Estimates, from a fitted model

For each compound: ML-estimated Debye temperature Θ_D [kelvin]; ML-estimated hardness [GPa]; ML-estimated polycrystalline bulk modulus [GPa]
NiGe4 (space group Ccce): 334 4.6 104
LuAlAs2: 263 5.5 72
Zr2TiPt4As4: 264 5.6 150
Ta0.93Zr0.07: 258 2.1 191
VTaTi: 243 3.9 142
Ta2SnC: 297 4.4 205
YGe2Au2: 215 2.3 105
Nb0.55Ta0.45: 255 1.0 178
orthorhombic Si0.85Pt0.15O2 (space group C222_1, no. 20): 462 10 39.9
Ce3Co4Si2Ge5: 352 5.8 115
Zr4Mn2O: 307 7.2 137
Sn0.23Hf0.2Pb0.8Se0.77: 163 1.1 45.2
Sc2Ba0.3Mn1.7O7: 615 12 198
Eu(SiPt)2: 232 6.2 137
Mo5P0.46B2.54: 524 20 295
ScSi3: 589 6.3 102